Machine-learning estimates for known or invented materials (not first-principles results):

ML-RPBE gives a (10-12) slab of HfZr2Ti6Ge3C6 (P-3m1) a DFT (RPBE) adsorption energy for H* of -0.50 eV.
ML-r²SCAN gives a (110) slab of SrAg6Al2 (P4/mmm) a surface energy γ of 0.96 J/m².